Predictions of a model fitted to DFT for real and hypothetical materials:

| Formula | Space group | Functional | Predicted band gap [eV] |
|---|---|---|---|
| Hf4ON | No. 14 | ML-HSE | 0.0 |
| YZr2ScN2O4 | Pmmm | ML-DD-RSH-CAM | 3.2 |